All results below come from a machine-learned surrogate that estimates what the named method would give; none is a calculation or measurement. Some random noise has been added.

We report the ML-HSE06 pair binding energy for 3C-SiC with Se on the C sublattice sitting right next to an interstitial Ni atom (remark: all defects neutral) as 0.19 eV.
In this work, the pair stabilization energy (energy saved by combining two neutral defects into a neutral complex) for the first-neighbour pair formed by a single Nb interstitial and one Ca atom in place of a host Si atom in SiO2 (P3221) at the ML-HSE06 level is 10.4 eV.
The ML-HSE06 value of the binding energy for the Cd-on-Zn substitution adjacent to substitutional C on the Zn site in ZnSe (remark: all defects neutral) is 1.00 eV.
For a defect pair in monoclinic ZrO2 with C at a site normally held by Zr next to an extra Ta atom between lattice sites (remark: all defects neutral), ML-HSE06 gives the defect-defect binding energy as 4.2 eV.
